{"formula": "Zr₁₂AlSn₃", "sg": "P4/mmm", "xc": "ML-r2SCAN", "estimated E_gap [eV]": 0.0}